Approximate values from a learned model for materials that may not exist (not calculations)

Sc₂Te₃(001) grown on hexagonal MoTe₂(0001) / ML-r²SCAN+rVV10 / shortest distance across 3.49 Å
Al₄Pd₃ScLa₂ [P4̄m2, No. 115] / ML-r2SCAN / lowest plasmon 12.9 eV
MnMgRb₂F₆ [Fm3̄m, No. 225] / ML-r²SCAN+U shifted to the HSE06 gap / direct absorption at 589 nm 0.0 per μm
GaAl₂Cl₃O₁₂ [C2, No. 5] / ML-r2SCAN / strongest infrared line 901 cm-1
a-Si₀.₅₄Al₀.₃₇Ca₀.₀₉O₁.₇₂₅ / ML-r²SCAN+rVV10 (remark: a learned potential made the glass) / mean bond length 1.785 Å
Ag₂BSe₃ [Cc, No. 9] / ML-r²SCAN+rVV10 / elastic constant (C66) 13.4 GPa
V2O5 [P-4m2] / ML-r2SCAN / electronic polarisability 12.7 Å³ per formula unit
TaS [R3̄m, No. 166] / ML-r²SCAN+rVV10 / interband ε2 (0.75 eV) 14.6